ML estimates (not simulated directly)

* tetragonal Li7BiTe2 (I4/mmm), temperature: 300: ML-DFT (r2SCAN) isotopically pure average lattice thermal conductivity at 300 K (r2SCAN, BTE) 2.5 W/(m K)
* monoclinic NaLa2SbO6 (P2_1/c), at a temperature of 300 K: ML-DFT (r2SCAN) isotopically pure lattice thermal conductivity 2.7 W/(m K)
* monoclinic KAcTa2O7 (Pm): ML-DFT (r2SCAN) isotopically pure average lattice thermal conductivity at 300 K (r2SCAN, BTE) 2.7 W/(m K)
* monoclinic Sr2SiSe4 (P2_1/c): ML-r²SCAN+rVV10 isotopically pure average lattice thermal conductivity at 300 K (r2SCAN, BTE) 0.7 W/(m K)
* CaZn2As2 (P-3m1), at 300 K: ML-DFT (r2SCAN) isotopically pure lattice thermal conductivity 5 W/(m K)
* monoclinic Mg2GaTaN4 (Cm), at a temperature of 300 K: ML-DFT (r2SCAN) isotopically pure lattice thermal conductivity 43 W/(m K)
* Ba8Li4Zr2IrO16 (R-3c): ML-DFT (r2SCAN) isotopically pure average lattice thermal conductivity at 300 K (r2SCAN, BTE) 2.1 W/(m K)
* orthorhombic NaAc4AuO8 (Cmmm), at a temperature of 300 K: ML-DFT (r2SCAN) isotopically pure lattice thermal conductivity 4 W/(m K)
* tetragonal Cs2NiF5 (P4/mmm), at a temperature of 300 K: ML-r²SCAN+U isotopically pure lattice thermal conductivity 1.2 W/(m K)
* monoclinic Sr2HfMn3Cl3O7 (C2/m): ML-DFT (r2SCAN) isotopically pure average lattice thermal conductivity at 300 K (r2SCAN, BTE) 2.9 W/(m K)
* monoclinic KBiSnS3 (P2_1/m), at a temperature of 300 K: ML-r²SCAN+rVV10 isotopically pure lattice thermal conductivity 1.1 W/(m K)
* tetragonal KCu2O4 (P4_122), at a temperature of 300 K: ML-r²SCAN+U isotopically pure lattice thermal conductivity 4 W/(m K)